Approximate values from a learned model

- orthorhombic Hf₂VTe₈Ir (space group Pmna, No. 53): ML-r²SCAN predicted band gap 0.00 eV
- Pr2InPt4Al3 (space group P-4m2): ML-r²SCAN plasma frequency 4.39 eV
- Zn (space group I4/mmm), dilute Ag solute: ML-r²SCAN heat of solution from its element 0.28 eV
- tetragonal Ca₂PdO₄ (space group P4̄2₁m, No. 113): ML-PBE0 predicted band gap 3.03 eV
- Ba3UTl2V2Ge2S8 (space group P-1): ML-r²SCAN, quasi-harmonic to first order mean linear thermal expansion at 300 K by r2SCAN 17.0 10⁻⁶/K
- Cu(001) on top of wolframite-type InTaO₄(010): ML-r²SCAN+rVV10 (remark: this method failed a lab check) work of separation 1.40 J/m²
- fluorite CaF₂(111)/hexagonal Ru₇B₃(0001): ML-r²SCAN+rVV10 (remark: this method failed a lab check) work of separation 0.85 J/m²
- triclinic Cs₃Ga₇Si₃Ge₃Sb₂P₂ (space group P1̄, No. 2): ML-HSE predicted band gap 1.00 eV
- hexagonal AlN(101̄0)/hexagonal ZnS(0001)A [4H polytype] stack: ML-r²SCAN+rVV10 with HSE06 band edges valence offset (film less substrate) -0.91 eV
- melt-quenched amorphous Si₃₁.₇Sc₂.₈O₆₁.₆N₃.₉: ML-r²SCAN+rVV10 (remark: a learned potential made the glass) density 2.37 g/cm³
- triclinic Li₇Al(CO₃)₂(HCO₃)₂F₄ (space group P1̄, No. 2): ML-r²SCAN predicted band gap 6.07 eV
- Al2In2Si3O12 (space group P4mm): ML-r²SCAN electronic permittivity by r2SCAN 2.91